Surrogate-model predictions

We ran ML-hybrid DFT (HSE06) on the (P_Si–Fe_i) defect complex in 4H-carborundum (space group P6_3mc) and found that its association energy for neutral defects (> 0 is attractive) is 0.14 eV.
When Sn on Zr's site next to interstitial Mn in monoclinic ZrO2 (space group P21/c) is calculated with surrogate hybrid DFT (HSE06), the association energy for Sn_Zr^{0} + Mn_i^{+2} -> (Sn_Zr-Mn_i)^{+2} (> 0 is attractive) is 0.31 eV.
We ran ML-predicted hybrid DFT (HSE06) on the (Se_O–Si_Y) defect complex in bixbyite yttrium sesquioxide and found that its association energy for Se_O^{0} + Si_Y^{-1} -> (Se_O-Si_Y)^{-1} (> 0 is attractive) is 1.3 eV.
When the (P_Zn–Zn_i) defect complex in wurtzite zinc monoxide (space group P6_3mc) is calculated with surrogate hybrid DFT (HSE06), the association energy for neutral defects (> 0 is attractive) is -0.42 eV.
When the (Au_C–Lu_C) defect complex in cubic diamond (carbon) is calculated with ML-predicted hybrid DFT (HSE06), the association energy for p-type limit, EF = Ev (> 0 is attractive) is 5.22 eV.
We ran ML-predicted hybrid DFT (HSE06) on the (Zn_Ti–Cu_i) defect complex in rutile titanium(IV) oxide (space group P4_2/mnm) and found that its association energy for EF = Ev + Eg/2 (> 0 is attractive) is 0.65 eV.
We ran ML-hybrid DFT (HSE06) on the (Be_Hf–In_Hf) defect complex in monoclinic hafnium(IV) oxide (space group P2_1/c) and found that its association energy for neutral defects (> 0 is attractive) is 1.25 eV.
When the (Fe_Zr–Ga_Hf) defect complex in ordered Hf0.5Zr0.5O2 (space group Pc) (an ordered alloy) is calculated with ML-hybrid DFT (HSE06), the association energy for Fe_Zr^{0} + Ga_Hf^{-1} -> (Fe_Zr-Ga_Hf)^{-1} (> 0 is attractive) is 0.22 eV.
We ran surrogate hybrid DFT (HSE06) on the (Ga_Ge–Ti_Ge) defect complex in alpha-quartz germanium(IV) oxide and found that its association energy for Ga_Ge^{+1} + Ti_Ge^{0} -> (Ga_Ge-Ti_Ge)^{+1} (> 0 is attractive) is 0.37 eV.
We ran ML-predicted hybrid DFT (HSE06) on the (Re_Hf–V_Si) defect complex in hafnon (hafnium(IV) silicate) and found that its association energy for Re_Hf^{0} + V_Si^{-4} -> (Re_Hf-V_Si)^{-4} (> 0 is attractive) is 0.47 eV.
We ran ML-predicted hybrid DFT (HSE06) on the (As_Te–Zn_Cd) defect complex in sphalerite-type cadmium(II) telluride and found that its association energy for neutral defects (> 0 is attractive) is 0.12 eV.
When the (I_Sb–C_i) defect complex in zincblende gallium(III) antimonide is calculated with surrogate hybrid DFT (HSE06), the association energy for I_Sb^{0} + C_i^{0} -> (I_Sb-C_i)^{0} (> 0 is attractive) is 1.47 eV.
When Ti on W's site next to interstitial H in 2H-WSe2 (space group P63/mmc) is calculated with ML-hybrid DFT (HSE06), the association energy for EF = Ev + Eg/2 (> 0 is attractive) is 1.05 eV.
When the (B_Al–O_Al) defect complex in rhombohedral perovskite lanthanum aluminium oxide is calculated with surrogate hybrid DFT (HSE06), the association energy for B_Al^{0} + O_Al^{+1} -> (B_Al-O_Al)^{+1} (> 0 is attractive) is 0.39 eV.
When the (Ba_Ga–P_N) defect complex in wurtzite gallium mononitride (space group P6_3mc) is calculated with estimated hybrid DFT (HSE06), the association energy for neutral defects (> 0 is attractive) is 0.2 eV.
When the (P_Si–C_i) defect complex in c-elemental silicon is calculated with ML-hybrid DFT (HSE06), the association energy for EF = Ev + Eg/2 (> 0 is attractive) is 0.42 eV.